Estimated by a model fitted to DFT

According to ML-predicted r²SCAN+rVV10, P-6m2 WN(10-10) on F-43m ZnSe(110) (remark: this method failed a lab check: work of separation) has an ideal work of separation (W_sep) of 0.4 J/m2. At the ML-predicted r²SCAN+rVV10 level, the BaPd (010)/Zr2N2S (0001) interface (remark: this method failed a lab check: work of separation) shows an ideal work of separation (W_sep) of 0.9 J/m2. According to ML-predicted r²SCAN+rVV10, the cubic LaAlO3 (110)/InAs (110) interface has an ideal work of separation (W_sep) of 0.5 J/m2. At the ML-predicted r²SCAN+rVV10 level, the fcc Co (111)/Na2S (110) interface (remark: this method failed a lab check: work of separation) shows an ideal work of separation (W_sep) of 1.1 J/m2. At the ML-predicted r²SCAN+rVV10 level, the YbSi2 (11-21)/Ru (10-10) interface shows an ideal work of separation (W_sep) of 4.3 J/m2. According to ML-predicted r²SCAN+rVV10, the Sn (100)/Y6WO12 (11-20) interface (remark: this method failed a lab check: work of separation) has an ideal work of separation (W_sep) of 0.7 J/m2. At the ML-predicted r²SCAN+rVV10 level, the MnSb (10-10)/cubic ZrO2 (110) interface (remark: this method failed a lab check: work of separation) shows an ideal work of separation (W_sep) of 0.7 J/m2. At the ML-predicted r²SCAN+rVV10 level, Cu3Au (111) on WB (110) (remark: this method has passed no lab check, and failed one on pairs that react) shows a separation work of 2.9 J/m2. According to ML-predicted r²SCAN+rVV10, the FePt (101)/CaAgAs (0001) interface (remark: this method failed a lab check: work of separation) has an ideal work of separation (W_sep) of 1.3 J/m2. According to ML-predicted r²SCAN+rVV10, the GaSe (0001) (P6_3/mmc)/CdTe (110) interface has an ideal work of separation (W_sep) of 0.2 J/m2. According to ML-predicted r²SCAN+rVV10, P63/mmc Re(10-10) on Fd-3m Ge(100) (remark: this method failed a lab check: work of separation) has an ideal work of separation (W_sep) of 3.1 J/m2. According to ML-predicted r²SCAN+rVV10, the RhSi (110)/Ru (0001) interface has an ideal work of separation (W_sep) of 4.1 J/m2.